Estimated by a model fitted to DFT

Compound	Space group	Case	Functional	Remark	Result
baddeleyite-type HfO2	-	Si substitutional on Hf adjacent to an interstitial Mn atom	ML-hybrid DFT (HSE06)	shallow levels aren't counted	(0/-) charge transition level above the VBM 4.24 eV
cubic ZnSe	-	Ca substitutional on Zn adjacent to the Zn vacancy	ML-estimated hybrid DFT (HSE06)	shallow levels aren't counted	(+/0) charge transition level above the VBM 0.02 eV
c-In2O3	-	Fe substitutional on In adjacent to a Ti substitutional on In	ML-hybrid DFT (HSE06)	shallow levels aren't counted	(2+/+) charge transition level above the VBM 0.28 eV
wurtzite GaN	-	C substitutional on Ga adjacent to an interstitial Co atom	estimated hybrid DFT (HSE06)	shallow levels aren't counted	(+/0) charge transition level above the VBM 2.86 eV
low quartz (SiO2)	-	Y substitutional on Si adjacent to a Zr substitutional on Si	ML-predicted hybrid DFT (HSE06)	shallow levels aren't counted	(0/-) charge transition level above the VBM 2.43 eV
diamond cubic Si	#227	substitutional Ru impurity adjacent to an interstitial Cr atom	surrogate hybrid DFT (HSE06)	shallow levels aren't counted	(+/0) charge transition level above the VBM 0.51 eV
4H-SiC	P63mc	Fe on Si's site next to S on C's site	surrogate hybrid DFT (HSE06)	shallow levels aren't counted	(+/0) charge transition level above the VBM 1.95 eV
2H-MoS2	P63/mmc	Ge on Mo's site next to Ti on Mo's site	surrogate hybrid DFT (HSE06)	shallow levels aren't counted	(-/2-) charge transition level above the VBM 0.53 eV
hexagonal La2O3	P-3m1	Al on La's site next to interstitial Na	surrogate hybrid DFT (HSE06)	shallow levels aren't counted	(+/0) charge transition level above the VBM 4.78 eV
wurtzite AlN	-	Mn substitutional on Al adjacent to a Si substitutional on Al	ML-hybrid DFT (HSE06)	shallow levels aren't counted	(3+/2+) charge transition level above the VBM 0.03 eV
ordered Hf0.5Zr0.5O2	#7	La substitutional on Hf adjacent to a Sc substitutional on Hf, ordered alloy phase	ML-hybrid DFT (HSE06)	shallow levels aren't counted	(2+/+) charge transition level above the VBM 0.44 eV
cubic BAs	-	Y substitutional on B adjacent to an Y substitutional on B	ML-predicted hybrid DFT (HSE06)	shallow levels aren't counted	(+/0) charge transition level above the VBM 0.07 eV
C	#227	substitutional Ga impurity adjacent to a substitutional Si impurity	ML-estimated hybrid DFT (HSE06)	shallow levels aren't counted	(0/-) charge transition level above the VBM 2.72 eV
monoclinic ZrO2	-	Nb substitutional on Zr adjacent to a Ti substitutional on Zr	surrogate hybrid DFT (HSE06)	shallow levels aren't counted	(0/-) charge transition level above the VBM 4 eV
MgO	#225	F substitutional on O adjacent to a P substitutional on O	estimated hybrid DFT (HSE06)	shallow levels aren't counted	(+/0) charge transition level above the VBM 2.42 eV
sapphire (Al2O3)	-	F substitutional on O adjacent to a S substitutional on O	ML-hybrid DFT (HSE06)	shallow levels aren't counted	(5+/3+) charge transition level above the VBM 0.21 eV